Output of a DFT surrogate for known or invented materials (not first-principles results):

BeAlVSe4 (Imma) | ML-r²SCAN | effective mass (holes): 1.2 m₀
C8H7SiBrN3 (P-1, #2) | ML-r2SCAN+rVV10 | effective mass (holes): 5 m₀
Ge1 Li2 S2 Se2 Zn1 (C2, #5) | ML-HSE06 with spin-orbit coupling where it matters, averaged at 300 K, over all directions | average hole effective mass (HSE06): 0.9 m₀
Ca1 Ho1 O6 V2 (Pc, #7) | ML-r2SCAN+U | effective mass (holes): 6 m₀
Hg1 La2 S4 (C2/m, #12) | ML-r2SCAN+rVV10 | effective mass (holes): 1.6 m₀
YOF (yttrium oxyfluoride) (Pmc2_1, #26) | ML-r2SCAN+U | effective mass (holes): 2.4 m₀
F2 Li1 Tl1 (C2/m, #12) | ML-r²SCAN | effective mass (holes): 1.5 m₀
Br1 Cl2 F6 Pb3 Tl3 (R3, #146) | ML-r2SCAN+rVV10 | effective mass (holes): 2.4 m₀
Gd1 K1 Se3 Zn1 (Cmcm, #63) | ML-r2SCAN+rVV10 | effective mass (holes): 0.8 m₀
N8 O1 Ra1 Si6 (Imm2, #44) | ML-r²SCAN | effective mass (holes): 2.2 m₀
Ca3 Ce1 Na3 S8 (R-3m, #166) | ML-r2SCAN+rVV10 | effective mass (holes): 2.6 m₀
Bi4 O11 P2 (P-1, #2) | ML-r²SCAN | effective mass (holes): 4 m₀
Ga1 La2 O7 Sb1 (Imma, #74) | ML-r2SCAN+U | effective mass (holes): 1.7 m₀
SrWO4 (R-3m) | ML-r²SCAN | effective mass (holes): 4 m₀
Ir1 Na1 Se2 (R-3m, #166) | ML-r2SCAN+rVV10 | effective mass (holes): 1.1 m₀
Ac1 Ag1 Cd1 N2 (P3m1, #156) | ML-r²SCAN | effective mass (holes): 0.7 m₀
Ge1 N2 Sr1 (C2/m, #12) | ML-r²SCAN | effective mass (holes): 1.6 m₀
Na2ZnGeS4 (P42/mbc) | ML-HSE06 | effective mass (holes): 1.2 m₀
SrThO3 (strontium thorate) (R3c, #161) | ML-r2SCAN, averaged at 300 K, over all directions | mean hole effective mass m_h*: 3.1 m₀
Ac2Mg6Ti3V2O20 (I222) | ML-r²SCAN | effective mass (holes): 5 m₀
C6H18N4O7S2 (P-1, #2) | ML-r2SCAN+rVV10 | effective mass (holes): 18 m₀
Cd1 In1 P2 Rb1 (C2/m, #12) | ML-r2SCAN+rVV10, averaged at 300 K | mean hole effective mass m_h*: 0.7 m₀
Ca3 I2 O10 Se1 (P2_1, #4) | ML-r²SCAN | effective mass (holes): 10 m₀
Se26 Si7 Sr3 Zr1 (Imm2, #44) | ML-r2SCAN+rVV10 | effective mass (holes): 3 m₀
Cl3 Cs1 Zn1 (Cmc2_1, #36) | ML-r2SCAN+rVV10 | effective mass (holes): 3.2 m₀
F10 Li2 Mg1 Na2 Th1 (P321, #150) | ML-r²SCAN | effective mass (holes): 13 m₀
HgC4N3H5F2 (P2_1/m, #11) | ML-r2SCAN+rVV10 | effective mass (holes): 1.8 m₀
Br4 In1 Na1 Tl2 (P2/m, #10) | ML-r2SCAN+rVV10 | effective mass (holes): 0.4 m₀
Mo7 Ni4 O28 W1 (Pa-3, #205) | ML-r2SCAN+U+rVV10 | effective mass (holes): 15 m₀
C10H15N3GeTe (P-1) | ML-r2SCAN+rVV10 | effective mass (holes): 5 m₀
Ag2 Mn1 O17 P1 Ti6 (R3, #146) | ML-r2SCAN+U | effective mass (holes): 10 m₀
C13H12Cl2N4OS (P-1) | ML-r2SCAN+rVV10 | effective mass (holes): 10 m₀